Rough figures, taken from calculations and perturbed at random.

In the case of O as an interstitial at the interface of Si on Si0.75Ge0.25(001) (0.83×10¹⁴ per cm²) (remark: the alloy is an ordered stand-in; a nearly equal site gives another shift), the shift in band alignment of silicon with respect to Si0.75Ge0.25 from approximate r2SCAN meta-GGA is about 0.0 eV.
The approximate r²SCAN+rVV10 prediction for the work of separation (WoS) of a film of rhombohedral RbLuS2(10-14) on cubic BeS(110) is about 0.4 J/m².
In the approximate r²SCAN+rVV10 with HSE06 band edges description of a vertical MoSSe/HfSSe heterostructure of monolayers, the electron barrier from HfSSe into MoSSe is 0.88 eV.
Approximate HSE06 hybrid DFT predicts the three-dimensional migration energy for O migration by the interstitial mechanism in ZnS (F-43m, zinc-blende, charge 0) to be 2.06 eV.
Within approximate HSE06 with spin–orbit coupling, the hole barrier from GaN into AlN for the junction between GaN and AlN, coherently strained to (0001)-oriented Al0.875Ga0.125N (remark: this method failed a lab check: barrier for holes) comes to 0.74 eV.
The energy change on moving the impurity from bulk silicon to the interface for S in place of Ge or Si at the interface of Ge on Si(001) (0.84×10¹⁴ per cm²), according to approximate r2SCAN meta-GGA, is 0.0 eV.
The approximate r2SCAN meta-GGA functional places the monovacancy formation energy for Ge migration by the vacancy mechanism in Ta (Im-3m, bcc, on Ta's site, paired with a vacancy of Ta) at 2.8 eV.
Going by approximate r²SCAN+rVV10 with HSE06 band edges, the hole barrier from BiTeI into HfSe2 for HfSe2 on BiTeI (remark: this method failed a lab check: barrier for holes) should be about -0.1 eV.
At the approximate HSE06 hybrid DFT level, the pair binding energy (neutral defects, isolated defects minus complex) for Si_Ga–Sn_Ga in zinc-blende gallium(III) arsenide is about -0.4 eV.
If approximate r²SCAN (VASP, relaxed, spin orbit: False) is used for In for Si in plane 2 (site 3, with 1 Hf and 4 Si as neighbours) at a contact of amorphous Hf0.50Si0.50 on Si, sample 4, the resulting shift in the Schottky barrier for electrons is about 0.03 eV.
For reference, the approximate r²SCAN (Ansatz, on VASP's structure, spin orbit: False) shift in the Schottky barrier for electrons for the Sn dopant occupying Si site 2 in plane 1 of an amorphous Ti0.50Si0.50 contact to Si (2 Ti and 2 Si nearest neighbors, sample 10) is about 0.12 eV.
Method: approximate r2SCAN meta-GGA; property: three-dimensional migration energy; structure: K migration by the interstitial mechanism in Sc2O3 (Ia-3, bixbyite, charge +1); value: 1.96 eV.
